Estimates from a network trained on simulations (not simulated directly):

## 1L-MoTe2/Sn (101)
ML-r²SCAN+rVV10 with HSE06 band edges results
remark: this method failed a lab check
n-type Schottky barrier height: 0.57 eV

## monolayer GaSe on Td-WTe2
ML-r²SCAN+rVV10 with HSE06 band edges results
remark: this method failed a lab check
n-type Schottky barrier height: 1.26 eV

## 1L-α-In2Se3 (tetrahedral In down)/IrO2 (110)
ML-r²SCAN+rVV10 with HSE06 band edges results
remark: this method failed a lab check
n-type Schottky barrier height: 0.74 eV

## 1L-SnSe/Ca2N
ML-r²SCAN+rVV10 with HSE06 band edges results
remark: this method failed a lab check
n-type Schottky barrier height: 0.65 eV

## monolayer HfSe2 on Ta2Se
ML-r²SCAN+rVV10 with HSE06 band edges results
remark: this method failed a lab check
n-type Schottky barrier height: 0.18 eV

## 1L-WSSe (S side down)/Ir (110)
ML-r²SCAN+rVV10 with HSE06 band edges results
remark: this method failed a lab check
n-type Schottky barrier height: 0.78 eV

## 1L-ZrS3/NbSe2
ML-r²SCAN+rVV10 with HSE06 band edges results
remark: this method failed a lab check
n-type Schottky barrier height: 1.06 eV

## monolayer WSe2 on NbS2
ML-r²SCAN+rVV10 with HSE06 band edges results
remark: this method failed a lab check
n-type Schottky barrier height: 1.92 eV

## 1L-SnS/TiN (100)
ML-r²SCAN+rVV10 with HSE06 band edges results
remark: this method failed a lab check
n-type Schottky barrier height: 0.27 eV

## 1L-α-In2Se3 (tetrahedral In down)/Cu (110)
ML-r²SCAN+rVV10 with HSE06 band edges results
remark: this method failed a lab check
n-type Schottky barrier height: 0.17 eV

## 1L-GeSe/TiTe2
ML-r²SCAN+rVV10 with HSE06 band edges results
remark: this method failed a lab check
n-type Schottky barrier height: 1.62 eV

## 1L-α-In2Se3 (octahedral In down)/Au (111)
ML-r²SCAN+rVV10 with HSE06 band edges results
remark: this method failed a lab check
n-type Schottky barrier height: -0.43 eV

## monolayer arsenene on Pt(110)
ML-r²SCAN+rVV10 with HSE06 band edges results
remark: this method failed a lab check
n-type Schottky barrier height: 0.88 eV

## 1L-MoSi2N4/NiTe2
ML-r²SCAN+rVV10 with HSE06 band edges results
remark: this method failed a lab check
n-type Schottky barrier height: 0.95 eV

## 1L-Sb2Te3/TiSe2
ML-r²SCAN+rVV10 with HSE06 band edges results
remark: this method failed a lab check
n-type Schottky barrier height: 0.55 eV

## 1L-WSSe (S side down)/Y (10-10)
ML-r²SCAN+rVV10 with HSE06 band edges results
remark: this method failed a lab check
n-type Schottky barrier height: 0.76 eV